Neural-network predictions for known or invented materials:

La$_3$CN (space group Cmcm) was studied in ML-r²SCAN+rVV10, where its intraband plasma frequency equals 3.0 eV. Rb$_3$Al$_3$Sb$_3$As (space group P6$_3$/mmc) was studied in ML-r²SCAN and r²SCAN+rVV10, where its electronic contribution to the dielectric constant equals 7.4. Ca3YO3N (space group I-42m) was studied in ML-r²SCAN, where its formation energy equals -2.8 eV atom⁻¹. Within ML-r²SCAN, a neutral dysprosium vacancy ($\mathrm{V_{Dy}}$) in Dy(H$_2$PO$_2$)$_3$ (space group C2/m) (Dy-rich) is found to have an E$_f$ of 14.5 eV. MgSe0.8125Te0.1875/Zn0.3125Mg0.6875Se0.0625Te0.9375 on AlAs0.125Sb0.875(001) was studied in ML-HSE06 + SOC (remark: this method failed a lab check), where its ΔE$_c$ (second layer relative to the first layer) equals 0.4 eV. Within ML-r²SCAN+rVV10, the (010) surface of CaSiS3 (space group C2/c) is found to have a surface energy σ of 0.5 J m⁻². Within ML-HSE06+D3, Ba$_3$Te$_2$S (space group P$\bar{3}$m1) is found to have a predicted bandgap energy of 2.3 eV. O vacancy in Ra3SiO5 (space group I4/mcm) was studied in ML-DD-RSH-CAM (remark: further charges may be stable), where its ε(1+/0) − E$_v$ equals 4.9 eV. Within ML-r²SCAN+rVV10, glassy Al–B–Ti–O (25.3 at.% Al, 8.6 at.% B, 5.1 at.% Ti and 61 at.% O) (remark: a learned potential made the glass) is found to have a Young's modulus of elasticity of 131 GPa. Antisite germanium on the nitrogen sublattice ($\mathrm{Ge_{N}}$) in CaGeN$_2$ (space group I$\bar{4}$2d) was studied in ML-r²SCAN with HSE06 band edges (remark: further charges may be stable), where its ε(1+/0) − E$_v$ equals 1.4 eV. GeSn$_3$S$_8$ (space group P$\bar{4}$) was studied in ML-r²SCAN+rVV10, quasi-harmonic to first order, where its average linear CTE at 300 K (r2SCAN) equals 10 ppm/°C. Within ML-r²SCAN+rVV10, amorphous Si86Nb7Al4Ni3 oxide (remark: a learned potential made the glass) is found to have a Young's modulus of elasticity of 65 GPa. Within ML-HSE, ThS$_2$ (space group P$\bar{3}$m1) is found to have a predicted bandgap energy of 3.4 eV. Within ML-HSE06 + SOC, In0.3125Ga0.6875As0.375Sb0.625/In0.6875Al0.3125P on InP(001) (remark: this method failed a lab check) is found to have a ΔE$_v$ (first layer relative to the second layer) of 1.1 eV. Within ML-r²SCAN, amorphous SiO2/HfO2 with an oxide layer of 75% Sc and 25% Y (remark: a learned potential made the glass; this method failed a lab check; the HfO2 is largely crystalline) is found to have a gate threshold voltage shift of -0.19 V. LaAlPt$_2$Ba$_2$ (space group P$\bar{3}$m1) was studied in ML-r²SCAN, where its intraband plasma frequency equals 3.0 eV.